RbY3Cu4Al8Te16 (space group I-4) by ML-HSEsol -> predicted band gap 1.44 eV
Os<sub>2</sub>Al<sub>2</sub>ZrBa<sub>3</sub>O<sub>12</sub> (space group Pn-3m) by ML-HSE -> predicted band gap 0.96 eV
MgCaBaF<sub>6</sub> (space group I-4m2) by ML-HSE -> predicted band gap 8.83 eV
CrSrRbO<sub>4</sub> (space group P2<sub>1</sub>/m) by ML-HSE -> predicted band gap 2.36 eV
ordered ZnTe<sub>0.75</sub>Se<sub>0.25</sub> (space group Pmn2<sub>1</sub>) by ML-GW (G0W0@r2SCAN) -> predicted band gap 2.52 eV
Ni<sub>2</sub>TlAlAs<sub>6</sub>Se<sub>13</sub> (space group I-42m) by ML-DD-r2SCANH with spin-orbit coupling -> predicted band gap 1.23 eV
Sr<sub>6</sub>YCrB<sub>6</sub>O<sub>18</sub> (space group R-3) by ML-HSE -> predicted band gap 5.42 eV
Ba<sub>5</sub>F<sub>8</sub> (space group C2/m) by ML-HSE -> predicted band gap 0.30 eV
RaSiH<sub>6</sub> (space group P1) by ML-HSE -> predicted band gap 3.54 eV
calcium metaniobate (CaNb<sub>2</sub>O<sub>6</sub>) (space group Pnma) by ML-GW (G0W0@r2SCAN) -> predicted band gap 5.06 eV
MnCrNbF6 (space group C2/c) by ML-HSE -> predicted band gap 2.39 eV
ordered CaSn<sub>0.5</sub>Si<sub>0.5</sub>P<sub>2</sub> (space group I-4) by ML-GW (G0W0@r2SCAN) -> predicted band gap 2.58 eV
LaAgGeS<sub>4</sub> (space group P2<sub>1</sub>/m) by ML-HSE -> predicted band gap 2.63 eV
Au<sub>2</sub>PtPdBa<sub>2</sub>Cs<sub>2</sub> (space group Pmmn) by ML-GW (G0W0@r2SCAN) -> predicted band gap 0.80 eV
Ga<sub>3</sub>In<sub>2</sub>La<sub>3</sub>O<sub>12</sub> (space group Ia-3d) by ML-HSE -> predicted band gap 4.45 eV
TiGe<sub>2</sub>O<sub>6</sub> (space group C2/c) by ML-HSE -> predicted band gap 5.20 eV